# ML estimates for materials that may not exist (not first-principles results)

Q: What does ML-r2SCAN+rVV10 give for Ba2AgPt3La4 in P-4m2, no. 115?
A: The √⟨v_F²⟩ is 3.2 ×10⁵ m/s.

Task: estimate the ML-r2SCAN result for La5PdGe2 in Pbam, no. 55.
Answer: √⟨v_F²⟩ 2.1 ×10⁵ m/s

Task: estimate the ML-r2SCAN result for V4Cr3Ru2 in P-3m1.
Answer: √⟨v_F²⟩ 3.1 ×10⁵ m/s

Task: estimate the ML-r2SCAN result for Hf2RhSn in P4/mmm.
Answer: √⟨v_F²⟩ 4.6 ×10⁵ m/s

Task: estimate the ML-r2SCAN+rVV10 result for Y4P2TeS in P2/m.
Answer: √⟨v_F²⟩ 6.5 ×10⁵ m/s

Q: What does ML-r2SCAN give for BaGa2Ag4 in Cmmm, no. 65?
A: The √⟨v_F²⟩ is 7.4 ×10⁵ m/s.

Task: estimate the ML-r2SCAN result for CaPd2Ge in P4/mmm.
Answer: √⟨v_F²⟩ 6.9 ×10⁵ m/s

Task: estimate the ML-r2SCAN result for Pd8Ti2As in C2/m, no. 12.
Answer: √⟨v_F²⟩ 3.0 ×10⁵ m/s